Surrogate-model predictions

ML-estimated r2SCAN+rVV10 gives P-421c Pd4Se(001) on I4/mmm TiAl3(001) a work of separation W_sep of 5 J/m2.
ML-estimated r2SCAN+rVV10 predicts that the IrO₂(110) (P4₂/mnm)/ScSb(100) (Fm3̄m) interface has a work of separation W_sep of 3.2 J/m2.
ML-estimated r2SCAN+rVV10 gives the RbLaO₂(101̄4) (R3̄m)/AlP(110) (F4̄3m) interface a work of separation W_sep of 0.87 J/m2.
ML-estimated r2SCAN+rVV10 gives the Hf(0001)–Zr-ended SrZrO₃(101) interface (remark: this method failed a lab check: a work of adhesion's change between two substrates) a work of separation W_sep of 2.03 J/m2.
ML-estimated r2SCAN+rVV10 predicts that the NiFe₂O₄(100) (Imma) [spinel (110)]/BAs(110) (F4̄3m) interface has a work of separation W_sep of 1.72 J/m2.
ML-estimated r2SCAN+rVV10 predicts that the Nb₃Au(100) (Pm3̄n)/BN(100) (F4̄3m) interface (remark: this method failed a lab check: work of separation) has a work of separation W_sep of 4.43 J/m2.
ML-estimated r2SCAN+rVV10 gives the Zr₃Te(110) (I4̄)/Zr₅Si₃(101̄0) (P6₃/mcm) interface a work of separation W_sep of 3.74 J/m2.
ML-estimated r2SCAN+rVV10 predicts that the AuSn₄(110) (Ccce)/TlI(001) (Cmcm) interface (remark: this method failed a lab check: work of separation) has a work of separation W_sep of 0.42 J/m2.
ML-estimated r2SCAN+rVV10 predicts that the LaRh₂(111) (Fd3̄m)/DyH₂(111) (Fm3̄m) interface has a work of separation W_sep of 1.85 J/m2.
ML-estimated r2SCAN+rVV10 predicts that the In(110) (I4/mmm)/TiSe(101̄0) (P6₃/mmc) interface has a work of separation W_sep of 0.93 J/m2.
ML-estimated r2SCAN+rVV10 gives the NbAs(001) (I4₁md)/Pd₇Se₂(001) (P2₁/c) interface a work of separation W_sep of 3.85 J/m2.
ML-estimated r2SCAN+rVV10 gives the Ho(101̄1) (P6₃/mmc)/BaHI(001) (P4/nmm) interface (remark: this method failed a lab check: work of separation) a work of separation W_sep of 0.54 J/m2.
ML-estimated r2SCAN+rVV10 predicts that the Fe(100) (Im3̄m)/KO(010) (Cmce) interface (remark: this method failed a lab check: work of separation) has a work of separation W_sep of 1.61 J/m2.
ML-estimated r2SCAN+rVV10 gives the PtSi(101) (Pnma)/Rh(111) (Fm3̄m) interface a work of separation W_sep of 3.77 J/m2.
ML-estimated r2SCAN+rVV10 gives the CuAu(110) (P4/mmm)/Ti₆O(101̄0) (P3̄1c) interface a work of separation W_sep of 4.09 J/m2.
ML-estimated r2SCAN+rVV10 gives the CoGe₂(111) (Cmce)/Lu(0001) (P6₃/mmc) interface a work of separation W_sep of 3.27 J/m2.
ML-estimated r2SCAN+rVV10 gives the Co₂FeAl(100) (Fm3̄m)/MoO₂(100) (P4₂/mnm) interface a work of separation W_sep of 1.96 J/m2.
ML-estimated r2SCAN+rVV10 predicts that the GaSb(100) (F4̄3m)/YInO₃(101̄0) (P6₃cm) interface has a work of separation W_sep of 1.25 J/m2.
ML-estimated r2SCAN+rVV10 predicts that the Hf(101̄1) (P6₃/mmc)/Ni₂Si(001) (Pnma) interface has a work of separation W_sep of 5.32 J/m2.
ML-estimated r2SCAN+rVV10 predicts that the TiSi₂(021) (Cmcm)/Ga₂AsP(112) (P4̄m2) [zincblende (110)] interface (remark: this method failed a lab check: work of separation) has a work of separation W_sep of 1.42 J/m2.
ML-estimated r2SCAN+rVV10 gives I4/mmm HfH2(101) on I41md TaP(101) a work of separation W_sep of 2.98 J/m2.
ML-estimated r2SCAN+rVV10 gives P4/mmm MnGa(001) on I-4 Zr3Te(110) a work of separation W_sep of 3.71 J/m2.
ML-estimated r2SCAN+rVV10 predicts that the CoGa₃(001) (P4₂/mnm)/LaTe(100) (Fm3̄m) interface has a work of separation W_sep of 1.79 J/m2.
ML-estimated r2SCAN+rVV10 gives the ScPt(110) (Pm3̄m)/MgGeAs₂(001) (I4̄2d) interface (remark: this method failed a lab check: work of separation) a work of separation W_sep of 1.87 J/m2.
ML-estimated r2SCAN+rVV10 predicts that the YB₂(101̄1) (P6/mmm)/W(100) (Pm3̄n) interface has a work of separation W_sep of 4.8 J/m2.
ML-estimated r2SCAN+rVV10 predicts that the Th(100) (Fm3̄m)/TiCoSb(100) (F4̄3m) interface (remark: this method failed a lab check: work of separation) has a work of separation W_sep of 2.52 J/m2.
ML-estimated r2SCAN+rVV10 predicts that the Cu(111)–N-ended Ti₃AlN(001) interface (remark: this method has passed no lab check, and failed one on pairs that react) has a work of separation W_sep of 2.57 J/m2.
ML-estimated r2SCAN+rVV10 gives the Sc₅Ge₃(101̄0) (P6₃/mcm)/HfN(100) (Fm3̄m) interface a work of separation W_sep of 2.35 J/m2.
ML-estimated r2SCAN+rVV10 predicts that P4/mbm Hf3Ge2(100) on Pmmn Cu3Sn(100) has a work of separation W_sep of 2.84 J/m2.
ML-estimated r2SCAN+rVV10 gives Im-3m K(110) on I41/amd Sn(110) a work of separation W_sep of 0.95 J/m2.
ML-estimated r2SCAN+rVV10 gives the Hf₂Ge(112) (I4/mcm)/CaGeN₂(101) (I4̄2d) interface (remark: this method failed a lab check: work of separation) a work of separation W_sep of 3.4 J/m2.
ML-estimated r2SCAN+rVV10 gives the LaTe(100) (Fm3̄m)/NbAs₂(101̄) (C2/m) interface a work of separation W_sep of 1.56 J/m2.